Estimated by a model fitted to DFT

estimated r2SCAN predicts that Ti(i) in charge state +4 in ZnTe in F-43m (zinc-blende) has a migration energy of 1.53 eV.
estimated HSE06 gives N in place of one C atom paired with a Si_C substitution in diamond a neutral-state association energy of 1 eV.